Within ML-DFT (r2SCAN), Ba2Sr3Ga10Pt3 in Cm is found to have a lowest plasma frequency of 2.13 eV.